Values estimated by a neural network for known or invented materials.

We ran ML-DFT-r2SCAN on CuPt<sub>2</sub>Y<sub>4</sub> [R-3m] and found that its product of resistivity and electron mean free path along the least favourable axis is 18.0 ×10⁻¹⁶ Ω m².

When CsSb<sub>2</sub>O<sub>6</sub> [Fmmm] is calculated with ML-r2SCAN + spin-orbit coupling, the electronic band gap at the r2SCAN+SOC level is 0.56 eV.